Machine-learning estimates, not calculations

* 4H-silicon carbide (P63mc, #186), (Cl_C–Cl_i) defect complex: ML-hybrid DFT (HSE06) (remark: shallow levels aren't counted) (4+/2+) defect level below the bottom of the conduction band 2.56 eV
* monoclinic ZrO2 (P21/c), Sn on Zr's site next to a vacancy of O: ML-predicted hybrid DFT (HSE06) (remark: shallow levels aren't counted) (0/2-) defect level above the top of the valence band 4.61 eV
* monoclinic hafnium oxide (P21/c, #14), (Sc_Hf–Te_O) defect complex: ML-predicted hybrid DFT (HSE06) binding energy for (Sc_Hf-Te_O)′ from Sc_Hf′ + Te_O^{×} (energy cost of separating the pair) 0.49 eV
* alumina (R-3c, #167), interstitial Ru diffusion, corundum, +3 charge state: ML-DFT (r2SCAN) migration barrier 4.09 eV
* wurtzite GaN (P63mc), C on N's site next to Ca on Ga's site: ML-estimated hybrid DFT (HSE06) binding energy for p-type limit, EF = Ev (energy cost of separating the pair) 3.26 eV